{"formula": "amorphous Si58B21P11Sr10 oxide", "xc": "ML-r2SCAN+rVV10", "remark": "a learned potential made the glass", "Young's modulus [GPa]": 51}